Estimated by a model fitted to DFT

The complex formed by an yttrium dopant on a tungsten site and a zinc dopant on a tungsten site (YW–ZnW) in tungstenite (tungsten disulfide) (space group P63/mmc) was studied in ML-estimated HSE06, where its pair binding energy for (Y_W-Zn_W) (q = -1) from Y_W (q = -1) + Zn_W (q = 0) (positive if bound) equals 0.89 eV. Within ML-estimated HSE06, C on O's site next to interstitial H in cubic Y2O3 (space group Ia-3) is found to have a pair binding energy for (C_O-H_i) (q = +7) from C_O (q = +6) + H_i (q = +1) (positive if bound) of -1.73 eV. Within ML-HSE06, the complex formed by a silicon dopant on an arsenic site and lithium in an interstitial position (Si_As–Li_i) in zinc blende gallium arsenide (space group F-43m) is found to have a pair binding energy for (Si_As-Li_i) (q = 0) from Si_As (q = -1) + Li_i (q = +1) (positive if bound) of 0.37 eV. The complex formed by an aluminum dopant on a silicon site and a sodium dopant on a silicon site (AlSi–NaSi) in disilicon dinitride oxide (Si2N2O) (space group Cmc21) was studied in surrogate HSE06, where its pair binding energy for EF at midgap (positive if bound) equals -1.19 eV.